Formula  Symmetry  System  Method  Remark  Ionization energy [eV]
Na6Ga7Sb3Se20S8(21-34) surface  R-3  from the bulk band edges  ML-HSE06  -  5.9
SrPr2MnSe5(001) surface  Pmn2_1  from the bulk band edges  ML-HSE06  4f levels left out  6.0
Tl4GeS4(100) surface  Cc  from the bulk band edges  ML-HSE06  -  5.2
LiSrAlS3(100) surface  Pnma  from the bulk band edges  ML-r²SCAN  -  5.7
BaIn2F8  C2/m  (11-1) surface, from the bulk band edges  ML-r²SCAN  -  9.3
K2ThGe2O6(10-1) surface  P2_1/m  from the bulk band edges  ML-r²SCAN  -  4.6
phosphorus(III) oxide(100) surface  C2/m  from the bulk band edges  ML-HSE06  -  6.4
La2V3O8  P-1  (010) surface, from the bulk band edges  ML-r²SCAN+U  -  3.7
lanthanum indium oxide(105) surface  I-4m2  from the bulk band edges  ML-r²SCAN  -  5.5
Br2VO2(AsO4)  P-1  (010)-oriented surface, from the bulk band edges  ML-r²SCAN  -  7.5
BeGa2S4(112) surface  I-4  from the bulk band edges  ML-r²SCAN+rVV10  -  7.0
ordered Ga0.75In0.25P(001) surface  I-42m  from the bulk band edges  ML-HSE06  -  5.2